{"compound": "chalcopyrite MgGeP2", "system": "carbon incorporated on the phosphorus sublattice", "method": "ML-r2SCAN with HSE06 band edges", "remark": "further charges may be stable", "(0/-1) CTL above the VBM [eV]": 0.2}
{"compound": "TaSrF7", "space_group": "Pa-3", "system": "tungsten incorporated on the tantalum sublattice", "method": "ML-hybrid DFT (HSE06)", "remark": "further charges may be stable", "(0/-1) CTL above the VBM [eV]": 6.1}
{"compound": "PbBa3Te4", "space_group": "P-1", "system": "bismuth incorporated on the tellurium sublattice", "method": "ML-r2SCAN with HSE06 band edges", "remark": "further charges may be stable", "(0/-1) CTL above the VBM [eV]": 0.8}
{"compound": "BaYO4B", "space_group": "P-6", "system": "beryllium incorporated on the boron sublattice", "method": "ML-r2SCAN+rVV10 with HSE06 band edges", "remark": "further charges may be stable", "(0/-1) CTL above the VBM [eV]": 1.2}
{"compound": "Cd5OS4", "space_group": "I-4m2", "system": "nitrogen incorporated on the oxygen sublattice", "method": "ML-r2SCAN with HSE06 band edges", "remark": "further charges may be stable", "(0/-1) CTL above the VBM [eV]": 1.5}
{"compound": "In2NaKS4", "space_group": "R-3m", "system": "nitrogen incorporated on the sulfur sublattice", "method": "ML-DD-RSH-CAM", "remark": "further charges may be stable", "(0/-1) CTL above the VBM [eV]": 1.7}
{"compound": "Zn2Cu2Ca3As4", "space_group": "P-3m1", "system": "lithium incorporated on the calcium sublattice", "method": "ML-r2SCAN with HSE06 band edges", "remark": "further charges may be stable", "(0/-1) CTL above the VBM [eV]": 0.0}
{"compound": "K2AgSb", "space_group": "Cmcm", "system": "Ni on Ag's site", "method": "ML-r2SCAN+rVV10 with HSE06 band edges", "remark": "further charges may be stable", "(0/-1) CTL above the VBM [eV]": 1.5}